According to ML-HSE06 hybrid DFT, a niobium-on-hafnium substitution in ordered Hf$_{0.25}$Zr$_{0.75}$O$_2$ (space group P1, no. 1) (remark: further charges may be stable) has a (0/-) thermodynamic transition level below the conduction band edge of 1.38 eV.
At the ML-r2SCAN meta-GGA level, BaCd(SO4)2 (space group P-3) shows an effective hole mass parallel to the ab plane of 3.04 m₀.
At the ML-r2SCAN meta-GGA level, HfTc2Fe9 (space group P4/mmm) shows an atomic volume of 12.9 Å³/atom.
At the ML-r2SCAN meta-GGA level, Ba$_2$O$_2$Se$_2$SrZn (space group P3m1, no. 156) (300 K) shows a heat-carrier mean free path (median) of 17.3 nm.